Estimates, from a fitted model

For each compound: ML-estimated band gap E_g [electronvolts]; ML-estimated thermal conductivity [W m⁻¹ K⁻¹]; ML-estimated linear coefficient of thermal expansion [×10⁻⁶ K⁻¹]
NbPO₄ | 3.09 3.6 11.1
K0.94Na0.06H3Se2O6 | 4.86 1.2 33.0
Ba₂ZnCd₂Te₂O₂ | 1.73 1.1 16.0
Cs₂RbAuCl₆ [Fm-3m, #225] | 1.96 0.55 41.0
K₁₂Pm₆YO₁₅Cl₃ | 4.58 1.4 18.8
Ce₁₅C₈N₂₅ | 3.13 4.3 10.2
Zn₀.₃₂In₁.₆₈O₃ | 3.26 9 8.1
CsLa₂Ag₃O₅ | 3.07 1.5 8.6
Ba2GdAlTe5 | 1.52 0.65 14.5
Cs2MgGe3S8 [P212121] | 3.16 0.8 18.9
EuHfS₃ | 1.22 1.5 10.4
In₀.₂Al₁.₈S₃ | 3.50 1.8 10.6
Dy₄CuMoO₁₀ | 2.23 1.9 8.2
In4Te2.7O0.3 | 0.51 0.67 17.6
Sr₂GdInSe₅ [Cmc2₁, #36] | 2.27 0.8 13.0
Ge₀.₁Te₀.₂Pb₀.₈Se₀.₉ | 0.46 0.45 17.9